Estimates from a network trained on simulations for real and hypothetical materials

[ML-r2SCAN+rVV10] BaZnH₈C₇Se₂O₇ (Pmm2), (021)-oriented surface: ionization energy = 5.65 eV
[ML-r2SCAN+U] Te₂CoF₁₂ (P1): effective mass of electrons = 2.42 m_e